Surrogate-model predictions

surrogate r2SCAN+rVV10 gives P63/mmc Re(0001) on P4/nmm LaCuOS(101) (remark: this method failed a lab check: work of separation) a work of separation of 1.9 J/m². surrogate r2SCAN+rVV10 predicts that the SiC (11−20) (4H structure)–AgMg (110) interface (remark: this method failed its lab check) has a work of separation of 2 J/m². surrogate r2SCAN+rVV10 predicts that DyH2 (110) deposited on Sc2S3 (001) (remark: this method failed a lab check: work of separation) has a work of separation of 1.4 J/m². surrogate r2SCAN+rVV10 predicts that I4/mcm CuAl2(211) on F-43m CdTe(110) (remark: this method failed a lab check: work of separation) has a work of separation of 0.8 J/m². surrogate r2SCAN+rVV10 gives ThGe (100) deposited on SnO2 (100) (remark: this method failed a lab check: work of separation) a work of separation of 1.9 J/m². surrogate r2SCAN+rVV10 gives Cr(110) on W2B(101) (CuAl2 structure) (remark: this method has passed no lab check, and failed one on pairs that react) a work of separation of 4.6 J/m². surrogate r2SCAN+rVV10 predicts that BaMoO3 (111) deposited on Pt (111) has a work of separation of 4.3 J/m². surrogate r2SCAN+rVV10 gives CoPt (101) deposited on TiAlN2 (110) [rock salt (100)] a work of separation of 2.4 J/m². surrogate r2SCAN+rVV10 predicts that Y5Si3 (10-10) deposited on LaYO3 (001) (remark: this method failed a lab check: work of separation) has a work of separation of 2 J/m². surrogate r2SCAN+rVV10 gives SrPd2 (111) deposited on MoN (11-20) a work of separation of 2.7 J/m². surrogate r2SCAN+rVV10 gives Fm-3m Ca(100) on P63/mmc NiSb(10-11) a work of separation of 2.1 J/m². surrogate r2SCAN+rVV10 gives MoN (10-10) deposited on ZrH2 (101) a work of separation of 2.9 J/m². surrogate r2SCAN+rVV10 gives Co2Si (100) deposited on TaVO5 (100) (remark: this method failed a lab check: work of separation) a work of separation of 1.3 J/m². surrogate r2SCAN+rVV10 predicts that MgPd (110) deposited on KO (010) (remark: this method failed a lab check: work of separation) has a work of separation of 0.6 J/m². surrogate r2SCAN+rVV10 predicts that LiTl (100) deposited on AgCd2GaS4 (100) (remark: this method failed a lab check: work of separation) has a work of separation of 1.3 J/m². surrogate r2SCAN+rVV10 gives SrRuO3 (100) deposited on Zr5Si3 (10-10) a work of separation of 4 J/m². surrogate r2SCAN+rVV10 predicts that K (111) deposited on V2GaC (0001) has a work of separation of 1.1 J/m². surrogate r2SCAN+rVV10 gives I-4 Cu2ZnSnS4(100) on R-3 La4Ti3O12(10-14) a work of separation of 1.4 J/m². surrogate r2SCAN+rVV10 gives Ni3Ge (111) deposited on NiSi2 (111) a work of separation of 3.1 J/m². surrogate r2SCAN+rVV10 gives TbHg (100) deposited on NiB (010) a work of separation of 3.2 J/m². surrogate r2SCAN+rVV10 gives Ru5Si3 (110) deposited on ScF3 (110) (remark: this method failed a lab check: work of separation) a work of separation of 0.7 J/m². surrogate r2SCAN+rVV10 predicts that GdScO3 (001) deposited on AgCuS (010) has a work of separation of 1 J/m². surrogate r2SCAN+rVV10 gives Ni3Ge (110) deposited on Ir3Si (101) a work of separation of 4.8 J/m². surrogate r2SCAN+rVV10 gives R-3m PtCoO2(0001) on Fm-3m TbN(100) (remark: this method failed a lab check: work of separation) a work of separation of 4 J/m².